Estimates, from a fitted model

For each compound: ML-estimated volume per atom [Å³ per atom]; ML-estimated thermal expansion coefficient [10⁻⁶/K]; ML-estimated thermal conductivity λ [W/(m K)]; ML-estimated highest phonon frequency [cm⁻¹]
Ga2H6C3In3O9 (P-1, no. 2) 11.9 15.7 2.27 2800
Na11H9N2Cl2 15.1 36.1 1.94 1500
Ba2GdRuO6 14.8 8.6 2.48 750
SH10IC4N2 11.6 28.7 1.52 3200
Ba4B2S7 26 15.6 1.00 880
SmCoBi5O10 15.3 12.2 0.95 670
SrEr2NiO5 12.8 11.2 2.51 770
Li10NbCl3O9 11.9 26.5 1.90 790
Sn0.2Te0.35Pb0.8Se0.65 30 20.5 0.95 59
Rh0.2Pd0.8SeTe 22 12.9 10.6 230
Ni7V2H8O16 8.9 11.6 3.35 2100
Tb2B9Rh15 12.2 8.9 15.7 630
CeGe2Se2S4 25 11.1 1.20 400
Ir4RuCl4 (C2/c, no. 15) 19.6 14.4 4.79 420
CsWO4 (P21/c, no. 14) 18.1 22.7 1.27 1000
Ca2Ga2Te5 31 14.9 0.96 260
ZnHg(SZrN)4 16.8 7.3 3.16 610
Mn2AlRu 13.4 12.4 14.2 310
GaP3 17.9 8.8 5.8 450
RbMnP3HO10 13.6 15.4 2.86 1700
MnNiPt (F-43m, no. 216) 13.6 11.2 52 250
Ca4Be3Si3SeO12 13.3 7.8 3.36 1100
YI3O9 15.1 22.3 1.30 820
FeH12Se2NO12 (P21, no. 4) 9.9 23.7 1.47 2700